Approximate values from a learned model for known or invented materials (not simulated directly):

[ML-r²SCAN] amorphous Ti0.34As0.33Si0.33 (remark: a learned potential made the glass): static dielectric constant = 18.1
[ML-r²SCAN] amorphous Sb37Ge36Se27 (remark: a learned potential made the glass): static dielectric constant = 30.6